Machine-learning estimates, not calculations

Within surrogate r²SCAN+rVV10, P63mc Ru7B3(0001) on Fm-3m CdF2(111) (remark: this method failed a lab check: work of separation) is found to have a work of interfacial separation of 1.36 J/m².
a cubic YMg(110)/pyrochlore La2Zr2O7(110) stack was studied in surrogate r²SCAN+rVV10 (remark: this method failed a lab check: work of separation), where its work of interfacial separation equals 1.24 J/m².
Within surrogate r²SCAN+rVV10, a rhombohedral B13C2(0001)/CsCl-type NdCd(111) stack is found to have a work of interfacial separation of 4.09 J/m².
a fcc Cu(111)/cubic Co2MnGa(100) stack was studied in surrogate r²SCAN+rVV10, where its work of interfacial separation equals 3.55 J/m².
Within surrogate r²SCAN+rVV10, a tetragonal MnPd(110)/cubic GaAs(111)A stack (remark: this method failed a lab check: work of separation) is found to have a work of interfacial separation of 1.9 J/m².
Within surrogate r²SCAN+rVV10, a cubic V3Sb(110)/trigonal GeO2(10-11) stack (remark: this method failed a lab check: work of separation) is found to have a work of interfacial separation of 3.63 J/m².
Within surrogate r²SCAN+rVV10, an orthorhombic KAs(001)/monoclinic HfO2(11-1) stack is found to have a work of interfacial separation of 0.5 J/m².
Within surrogate r²SCAN+rVV10, a cubic TaN(100)/hexagonal Sr(10-10) stack is found to have a work of interfacial separation of 1.41 J/m².
an orthorhombic ZrPtGe(100)/cubic HfW2(100) stack was studied in surrogate r²SCAN+rVV10, where its work of interfacial separation equals 4.09 J/m².
Within surrogate r²SCAN+rVV10, a C15 HfMo2(111)/tetragonal MgH2(101) stack (remark: this method failed a lab check: work of separation) is found to have a work of interfacial separation of 2.55 J/m².
Within surrogate r²SCAN+rVV10, a double perovskite Ca3WO6(001)/cubic AlAs(100) stack is found to have a work of interfacial separation of 1.98 J/m².
Within surrogate r²SCAN+rVV10, a hexagonal NbN(10-11)/hexagonal Sm(0001) stack is found to have a work of interfacial separation of 3.08 J/m².